Compound & Symmetry & Method & Electron band mass [m_e] \\
\hline
Na4Ge3Se8 & C2/c & ML-DFT-r2SCAN & 0.64 \\
K3Os2NCl10 & I4/mmm & ML-r2SCAN+rVV10 & 5.0 \\
SnNb2O7 & Pnna & ML-DFT-r2SCAN & 1.07 \\
K6ZnHgI3Br7 & Cm & ML-r2SCAN+rVV10 & 0.67 \\
Cs7ZnTe6As3 & R-3m & ML-r2SCAN+rVV10 & 0.89 \\
La2GaFeS2O4 & Pnma & ML-DFT-r2SCAN & 11.4 \\
BaLa2MnO5 & I4/mcm & ML-r2SCAN+U & 1.13 \\
SrMgTaN3 & Cmcm & ML-DFT-r2SCAN & 0.49 \\
Ca8Cu3H15C6N12 & Cmc21 & ML-r2SCAN+rVV10 & 0.99 \\
Fe2GaCrO6 & R3 & ML-r2SCAN+U & 5.5 \\
KMg2TlAg2S4 & Pc & ML-r2SCAN+rVV10 & 0.55 \\
In7BiAs7P & P1 & ML-r2SCAN+rVV10, without spin-orbit coupling, over all directions & 0.057 \\
BaZnSe2 & P42/m & ML-r2SCAN+rVV10 & 0.39 \\
Zn2PuO4 & Pbam & ML-DFT-r2SCAN & 7.7 \\
C8H6ClNS & C2/c & ML-r2SCAN+rVV10 & 4.5 \\
Rb3Zn2CoF9 & R-3m & ML-r2SCAN+U & 14.0 \\